Machine-learning estimates, not calculations

| formula | functional | remark | work of separation [J/m2] |
|---|---|---|---|
| YNi2 (100) covered by YB4 (001) | estimated r²SCAN+rVV10 | - | 4.71 |
| CdUO4 (010) covered by Rh2P (111) | estimated r²SCAN+rVV10 | this method failed a lab check: work of separation | 0.97 |
| Cmcm HfGe2(010) on Pm-3m LaCd(100) | estimated r²SCAN+rVV10 | - | 3.13 |
| P4/mmm FePd(001) on Fm-3m MgO(100) | estimated r²SCAN+rVV10 | this method failed a lab check: work of separation | 1.57 |
| Fm-3m Ir(110) on R-3m Ca2PI(0001) | estimated r²SCAN+rVV10 | this method failed a lab check: work of separation | 0.66 |
| WB2 (0001) covered by WSi2 (101) | estimated r²SCAN+rVV10 | - | 4.79 |
| P6/mmm YSi2(10-11) on Pna21 CdP2(100) | estimated r²SCAN+rVV10 | this method failed a lab check: work of separation | 0.98 |
| CuBS2 (101) covered by TaS2 (0001) | estimated r²SCAN+rVV10 | this method failed a lab check: work of separation | 0.7 |
| Pca21 PtGeSe(010) on P-42m AgIn5Se8(001) | estimated r²SCAN+rVV10 | - | 0.46 |
| Zr(0001) on W5Si3(101) (W5Si3 structure) | estimated r²SCAN+rVV10 | this method has passed no lab check, and failed one on pairs that react | 4.46 |
| Pt (001) deposited on LaB6 (111) | estimated r²SCAN+rVV10 | this method has passed no lab check, and failed one on pairs that react | 3.24 |
| SrTl (100) covered by ZrRh3 (111) | estimated r²SCAN+rVV10 | - | 2.54 |
| Tl2PtCl6 (111) covered by Cs2PtCl6 (111) | estimated r²SCAN+rVV10 | - | 0.32 |
| Hf (0001) deposited on CaTiO3 (001) | estimated r²SCAN+rVV10 | this method failed a lab check: a work of adhesion's change between two substrates | 2.46 |
| Bi2Ru2O7 (111) covered by TiAl3 (101) | estimated r²SCAN+rVV10 | - | 4.11 |
| Cmcm VB(111) on Fd-3m MgCu2(111) | estimated r²SCAN+rVV10 | - | 3.67 |